Machine-learning estimates (not first-principles results)

ML-r2SCAN+rVV10 gives amorphous Ta2O5-MgO (molar ratio 73.9:26.1) (remark: a learned potential made the glass) an E_form of -3.04 eV per atom.

ML-r2SCAN+rVV10 predicts that amorphous SnO2-In2O3-MgO (molar ratio 85.6:11.1:3.3) (remark: a learned potential made the glass) has an E_form of -1.77 eV per atom.

ML-r2SCAN+rVV10 predicts that amorphous Hf53Sc30La17 oxynitride with 50% N (remark: a learned potential made the glass) has an E_form of -2.72 eV per atom.

ML-r2SCAN+rVV10 predicts that amorphous Y0.4Si0.34Al0.26O1.11N0.37 (remark: a learned potential made the glass) has an E_form of -2.90 eV per atom.

ML-r2SCAN+rVV10 predicts that amorphous Te56Sc44 (remark: a learned potential made the glass) has an E_form of -1.01 eV per atom.

ML-r2SCAN+rVV10 predicts that amorphous Sr46Ge31Fe15Ta8 oxide (remark: a learned potential made the glass) has an E_form of -2.65 eV per atom.

ML-r2SCAN+rVV10 gives amorphous Se67Ge18Te15 (remark: a learned potential made the glass) an E_form of -0.07 eV per atom.

ML-DFT-r2SCAN gives amorphous Nb56La38N6 (remark: a learned potential made the glass) an E_form of 0.05 eV per atom.

ML-r2SCAN+rVV10 predicts that amorphous ZrO2–SiO2–Nb2O5–PbO (53.5 mol% ZrO2, 32.1 mol% SiO2, 7 mol% Nb2O5, 7.5 mol% PbO) (remark: a learned potential made the glass) has an E_form of -3.20 eV per atom.

ML-DFT-r2SCAN predicts that amorphous Fe38P21Ta21Si20 (remark: a learned potential made the glass) has an E_form of -0.23 eV per atom.

ML-r2SCAN+rVV10 gives amorphous Sb67Se23Sn10 (remark: a learned potential made the glass) an E_form of -0.01 eV per atom.

ML-r2SCAN+rVV10 predicts that amorphous Al2O3–SiO2–B2O3 (38 mol% Al2O3, 54 mol% SiO2, 8 mol% B2O3) (remark: a learned potential made the glass) has an E_form of -3.01 eV per atom.

ML-r2SCAN+rVV10 predicts that amorphous Ca0.41Al0.31Si0.28O1.1N0.22 (remark: a learned potential made the glass) has an E_form of -2.90 eV per atom.

ML-DFT-r2SCAN gives amorphous Nb86B10C4 (remark: a learned potential made the glass) an E_form of 0.02 eV per atom.

ML-r2SCAN+rVV10 predicts that amorphous Zr0.81Al0.14W0.05O1.59N0.26 (remark: a learned potential made the glass) has an E_form of -3.23 eV per atom.

ML-r2SCAN+rVV10 gives amorphous Te85Sb9Ge6 (remark: a learned potential made the glass) an E_form of 0.09 eV per atom.